Y$_{2}$BaO$_{4}$ (P$\bar{6}$)
functional: ML-r2SCAN
electronic permittivity by r2SCAN: 4.0

ordered Ba$_{0.5}$Sr$_{0.5}$Mg$_{5}$S$_{6}$ (P1)
functional: ML-r2SCAN
electronic permittivity: 4.1

Si9Sn3Ge4C16 (P4/nbm)
functional: ML-r2SCAN
electronic permittivity: 7.5

AlBiZnO$_{4}$ (C2/c)
functional: ML-r²SCAN+U and HSE06
electronic permittivity: 4.3